{"compound": "amorphous Al2O3 covered by crystalline Ru3Ir, with 7 interfacial O atoms per nm²", "method": "ML-r²SCAN", "remark": "a learned potential made the glass", "unrelaxed work of separation [J/m²]": 1.3}
{"compound": "amorphous ZrO2 covered by Tl3Pb", "method": "ML-r²SCAN", "remark": "a learned potential made the glass", "unrelaxed work of separation [J/m²]": 0.3}
{"compound": "crystalline Co3HfN4 on amorphous ZrO2", "method": "ML-r²SCAN", "remark": "a learned potential made the glass", "unrelaxed work of separation [J/m²]": 2.3}
{"compound": "amorphous HfO2 covered by AuBa", "method": "ML-r²SCAN", "remark": "a learned potential made the glass", "unrelaxed work of separation [J/m²]": 1.9}
{"compound": "amorphous Al2O3 covered by largely disordered Al3Ti, with 7 interfacial O atoms per nm²", "method": "ML-r²SCAN", "remark": "a learned potential made the glass", "unrelaxed work of separation [J/m²]": 2.5}
{"compound": "amorphous SiO2 covered by GaTi", "method": "ML-r²SCAN", "remark": "a learned potential made the glass", "unrelaxed work of separation [J/m²]": 0.8}
{"compound": "crystalline CoTc on amorphous Al2O3", "method": "ML-r²SCAN", "remark": "a learned potential made the glass", "unrelaxed work of separation [J/m²]": 1.9}
{"compound": "amorphous ZrO2 covered by Sc3Ti, with 7 interfacial O atoms per nm²", "method": "ML-r²SCAN", "remark": "a learned potential made the glass", "unrelaxed work of separation [J/m²]": 4.0}
{"compound": "amorphous HfO2 covered by crystalline Hf3AuN4", "method": "ML-r²SCAN", "remark": "a learned potential made the glass", "unrelaxed work of separation [J/m²]": 2.1}
{"compound": "amorphous HfO2 covered by Rh3Nb", "method": "ML-r²SCAN", "remark": "a learned potential made the glass", "unrelaxed work of separation [J/m²]": 2.2}
{"compound": "amorphous Al2O3 covered by crystalline Hf3Nb", "method": "ML-r²SCAN", "remark": "a learned potential made the glass", "unrelaxed work of separation [J/m²]": 4.1}
{"compound": "amorphous HfO2 covered by CoIr, with 7 interfacial O atoms per nm²", "method": "ML-r²SCAN", "remark": "a learned potential made the glass", "unrelaxed work of separation [J/m²]": 2.2}
{"compound": "amorphous HfO2 covered by crystalline Ta3HfC4", "method": "ML-r²SCAN", "remark": "a learned potential made the glass", "unrelaxed work of separation [J/m²]": 2.0}
{"compound": "amorphous ZrO2 covered by crystalline Ta3AlN4", "method": "ML-r²SCAN", "remark": "a learned potential made the glass", "unrelaxed work of separation [J/m²]": 2.3}
{"compound": "amorphous HfSiO4 covered by crystalline Cr3Sc", "method": "ML-r²SCAN", "remark": "a learned potential made the glass", "unrelaxed work of separation [J/m²]": 3.2}
{"compound": "amorphous HfSiO4 covered by Ca3Zn, with 4.5 interfacial O atoms per nm²", "method": "ML-r²SCAN", "remark": "a learned potential made the glass", "unrelaxed work of separation [J/m²]": 2.5}